At the ML-r2SCAN+rVV10 with HSE06 band edges level, Cu(001) on AlF3(10−10) (rhombohedral trifluoride structure) shows an electron injection barrier of 2.31 eV.
At the ML-HSE06 with spin-orbit coupling where it matters, averaged at 300 K, over all directions level, ZnAl2GeN4 in I-42m shows an average hole effective mass (HSE06) of 1.22 m_e.
At the ML model of a dielectric-dependent hybrid with spin–orbit coupling level, NaSbO3/Y0.5Bi0.5Al0.25Sc0.75O3 on BaZrO3(001) (remark: this method failed a lab check) shows a VBM of NaSbO3 relative to Y0.5Bi0.5Al0.25Sc0.75O3 of -0.92 eV.
According to ML-r2SCAN+rVV10, glassy Sr23.6P10.4Ta4.6O61.3 (remark: a learned potential made the glass) has a dens. of 4.61 g/cm3.
At the ML-r2SCAN+rVV10 level, monolayer Bi2Te3 on Ca2N shows an ideal work of separation (unrelaxed) of 2.00 J/m2.
According to ML-r2SCAN+rVV10 with HSE06 band edges, antisite Hg on the Te sublattice (HgTe) in ordered Mg0.5Hg0.5Te in Cm (defect formation energy minimized over growth conditions) (remark: further charges may be stable) has a formation energy with the Fermi level at midgap of 1.67 eV.
According to ML-HSE06 with spin–orbit coupling, a MgSe0.0625Te0.9375/Hg0.375Cd0.625Se0.5625Te0.4375 heterostructure (substrate: CdTe(001)) (remark: this method failed a lab check) has a VBM of MgSe0.0625Te0.9375 relative to Hg0.375Cd0.625Se0.5625Te0.4375 of -0.58 eV.
According to ML-r2SCAN, the (100) facet of Mg2MoO4 in Fd-3m has a surface energy per unit area of 1.25 J/m2.
At the ML-r2SCAN level, ZnGeF6 in R-3 (remark: without LO-TO splitting) shows a highest-frequency Γ mode without LO–TO splitting of 655 cm⁻¹.
At the ML-r2SCAN level, Al3Si in Cmmm shows an estimated band gap of 0.00 eV.
At the ML-r2SCAN level, the (010) facet of Mn6Al2SnGe3P in Amm2 shows a work function Φ of 4.39 eV.
According to ML-HSE06, BeZnCu2Si2O7 in P2_1 has an estimated band gap of 3.05 eV.